# Predictions of a model fitted to DFT for real and hypothetical materials (not simulated directly)

Compound & Space group & System & Functional & Remark & Result \\
\hline
rhombohedral RbYS$_{2}$(0001) with a tetragonal PbTiO$_{3}$(100) overlayer & - & - & ML-r2SCAN+rVV10 & this method failed a lab check & work of separation 0.40 J m⁻² \\
CaPt & Pm$\bar{3}$m & (211) surface & ML-r2SCAN & - & E$_{surf}$ 0.92 J m⁻² \\
Sn(100) deposited on fluorite-structured CaF$_{2}$(111) & - & - & ML-r2SCAN+rVV10 & this method failed a lab check & work of separation 0.28 J m⁻² \\
LaVC$_{2}$ & R$\bar{3}$m & - & ML-HSE06 & - & estimated band gap 0.00 eV \\